ML-r2SCAN gives Ca₇Ni₃Ag₂Pd₈ in P1̄ a mean sound velocity v_m of 2.46 km s⁻¹.
ML-r2SCAN+rVV10 gives C₆H₈RaN₆O₈ in P1̄ a mean sound velocity v_m of 2.15 km s⁻¹.
ML-r2SCAN gives Mn₁₄Nb₂₁Ni₁₅Pd₃ in P4̄m2 a mean sound velocity v_m of 3.32 km s⁻¹.
ML-r2SCAN gives Lu10Sn3As3 in P3m1 a mean sound velocity v_m of 2.43 km s⁻¹.